Learned estimates of DFT results (not first-principles results):

Calculations on a (100)-oriented cubic CoSbTi surface (F-43m, No. 216) with ML-r²SCAN+rVV10 yield an ionization potential of 3.82 eV. Calculations on orthorhombic S₃Sb₄SeTe₂ (Pmc2₁, No. 26) with ML-r2SCAN yield a bulk modulus B of 20.6 GPa. Calculations on the point defect Sr_{Al} in tetragonal AlF₄In (I4/mcm, No. 140) with ML-r²SCAN with HSE06 band edges (remark: further charges may be stable) yield a charge-state transition level (+1/0) referenced to the VBM of 0.70 eV. With ML-r2SCAN, we obtain for In₀.₇₄Sn₀.₁₄Si₀.₁₂O₁.₆₃ glass (remark: a learned potential made the glass) a static dielectric constant ε0 of 14.6.